Approximate values: calculated results with some random noise added.

The table lists the approximate HSE06 hybrid DFT partition energy ΔE_part (in Ge relative to in Si) for the Ge/Si(001) heterostructure with an interfacial Ge or Si atom replaced by Be (1.69×10¹⁴ atoms/cm²) as about -1.26 eV.
In the case of Au on Si's site next to S on Si's site in diamond cubic Si (Fd-3m) (remark: at or just beyond a band edge in HSE06), the (+2/+1) charge transition level below the CBM from approximate HSE06 hybrid DFT is 1.13 eV.
The (0 0 1) in-plane migration barrier that approximate r2SCAN meta-GGA assigns to zinc diffusing interstitially in WS2 (P6_3/mmc, #194, bulk 2H, +2 charge state) is 0.5 eV.
The approximate HSE06 hybrid DFT functional places the (-1/-2) charge transition level below the CBM for Al on Ge's site next to Ga on Ge's site in diamond-cubic Ge (Fd-3m) (remark: Al_Ge–Ga_Ge(-1) may not be converged) at 0.46 eV.
Here the E_b for (Ge(Si)-N(i))^{0} from Ge(Si)^{0} + N(i)^{0} (positive means attraction) for Ge on Si's site next to interstitial N in diamond cubic Si (Fd-3m) is given by approximate HSE06 hybrid DFT as -0.04 eV.
Based on approximate r2SCAN meta-GGA, the shift of the VBO and CBO (InAs − GaSb) for B_Ga at the InAs/GaSb(001) interface (0.66×10¹⁴ atoms/cm²) is estimated at -0.02 eV.
Approximate r2SCAN (Ansatz, on VASP's structure) predicts the dopant segregation energy referenced to the bulk for wide sample 6 of the Si0.5Ge0.5/amorphous Ti0.50(Si,Ge)0.50 junction with Ge replaced by B at site 6 of atomic plane 1 (neighbour shell of 1 Ti, 1 Ge and 2 Si) to be about 0.27 eV.
Note on Al on Si's site next to interstitial O in 4H-SiC (P63mc): (+1/0) charge transition level above the VBM with approximate r2SCAN meta-GGA is about 0.3 eV.
The (0/-1) charge transition level above the VBM for a missing aluminum atom neighboring a substitutional germanium impurity at the aluminum site in corundum (Al2O3) (remark: Ge_Al–v_Al can rearrange into a lower defect), according to approximate PBE0, is about 1.8 eV.
Using approximate r2SCAN meta-GGA, we find that the CBO (Al0.25Ga0.75As − GaAs) for the Al0.25Ga0.75As/GaAs(001) heterojunction is 0.3 eV.
The approximate PBE0 E_b for (C(O)-S(O))^{+6} from C(O)^{+4} + S(O)^{+2} (positive means attraction) for C on O's site next to S on O's site in β-Ga2O3 (C2/m) (remark: C_O–S_O(+6) may not be converged; the host may rearrange around C_O–S_O(+6)) is -0.80 eV.
At the approximate r2SCAN meta-GGA level, the E_seg (relative to bulk In0.5Al0.5As) for Mg_Al, Mg_Ga or Mg_In at the In0.5Al0.5As/In0.5Ga0.5As(001) interface (0.72×10¹⁴ atoms/cm²) is -0.13 eV.
